Predictions of a model fitted to DFT for possibly hypothetical materials (not simulated directly)

ML-r2SCAN+rVV10 with HSE06 band edges predicts that the antimony(011̄2)/monolayer zirconium diselenide junction (remark: this method failed a lab check) has a Schottky barrier height for electrons of 0.23 eV.
ML-r2SCAN+rVV10 with HSE06 band edges predicts that monolayer InSe on Zn(10-10) (remark: this method failed a lab check) has a Schottky barrier height for electrons of 0.24 eV.
ML-r2SCAN+rVV10 with HSE06 band edges gives the zirconium silicon selenide/monolayer tungsten disulfide junction (remark: this method failed a lab check) a Schottky barrier height for electrons of 1.16 eV.
ML-r2SCAN+rVV10 with HSE06 band edges gives the AuIn₂(111)/monolayer palladium disulfide junction (remark: this method failed a lab check) a Schottky barrier height for electrons of 0.48 eV.